Q: What does ML-r2SCAN+rVV10 give for orthorhombic BaCuBi2 [Cmcm, No. 63]?
A: The plasma energy is 4.48 eV.

Task: estimate the ML-r2SCAN meta-GGA result for rhombohedral Li12Ti8Fe3Co6Si3W4 [R3m, No. 160].
Answer: plasma energy 1.55 eV

Task: estimate the ML-r2SCAN meta-GGA result for Ca2La2ZrCo10Pd3 [Cm].
Answer: plasma energy 2.38 eV

Q: What does ML-r2SCAN meta-GGA give for cubic Rh31Sn [Pm-3m, No. 221]?
A: The plasma energy is 6.96 eV.

Q: What does ML-r2SCAN meta-GGA give for hexagonal Zr4SiGeC2 [P-6m2, No. 187]?
A: The plasma energy is 4.27 eV.

Task: estimate the ML-r2SCAN meta-GGA result for hexagonal LaMg2Ga7Ni8 [P-6m2, No. 187].
Answer: plasma energy 4.04 eV

Q: What does ML-r2SCAN meta-GGA give for monoclinic La9HfZr8Sb9Au24 [C2/m, No. 12]?
A: The plasma energy is 2.11 eV.

Q: What does ML-r2SCAN meta-GGA give for triclinic Mn2Pd6Sn [P-1, No. 2]?
A: The plasma energy is 3.76 eV.

Task: estimate the ML-r2SCAN meta-GGA result for MgRuPt [Pm].
Answer: plasma energy 4.67 eV

Q: What does ML-r2SCAN meta-GGA give for cubic GdMgNi4 [F-43m, No. 216]?
A: The plasma energy is 3.51 eV.

Q: What does ML-r2SCAN meta-GGA give for rhombohedral SrRh2Zn3 [R-3m, No. 166]?
A: The plasma energy is 3.57 eV.

Q: What does ML-r2SCAN meta-GGA give for orthorhombic LiEuBe2 [Pnma, No. 62]?
A: The plasma energy is 2.11 eV.

Task: estimate the ML-r2SCAN meta-GGA result for tetragonal SrNi5Ge4Ir9 [P4/mmm, No. 123].
Answer: plasma energy 3.02 eV

Q: What does ML-r2SCAN+U give for tetragonal CoNiSnMoO8 [P42nm, No. 102]?
A: The plasma energy is 0.47 eV.

Q: What does ML-r2SCAN meta-GGA give for orthorhombic MgTaPt2 [Pmm2, No. 25]?
A: The plasma energy is 5.42 eV.

Q: What does ML-r2SCAN meta-GGA give for tetragonal SmCuSb2 [P4/nmm, No. 129]?
A: The plasma energy is 4.93 eV.

Q: What does ML-r2SCAN+rVV10, from the Fermi surface give for tetragonal ZrSiP [P4/nmm, No. 129]?
A: The mean plasma energy ħω_p is 5.08 eV.

Q: What does ML-r2SCAN meta-GGA give for hexagonal ScTiCo [P-62m, No. 189]?
A: The plasma energy is 2.41 eV.

Task: estimate the ML-r2SCAN meta-GGA result for Ti2Ni9Zn [P4/mmm].
Answer: plasma energy 2.81 eV

Q: What does ML-r2SCAN meta-GGA give for monoclinic In2MgGa8 [C2/m, No. 12]?
A: The plasma energy is 6.59 eV.

Task: estimate the ML-r2SCAN, from the Fermi surface result for monoclinic Co6CuNi2 [C2/m, No. 12].
Answer: mean plasma energy ħω_p 6.22 eV

Task: estimate the ML-r2SCAN meta-GGA result for tetragonal Ti10GaSb5 [I422, No. 97].
Answer: plasma energy 2.06 eV

Q: What does ML-r2SCAN meta-GGA give for hexagonal ScNi2Sn [P63/mmc, No. 194]?
A: The plasma energy is 4.37 eV.

Q: What does ML-r2SCAN meta-GGA give for tetragonal TiNbMoZn [P4mm, No. 99]?
A: The plasma energy is 4.39 eV.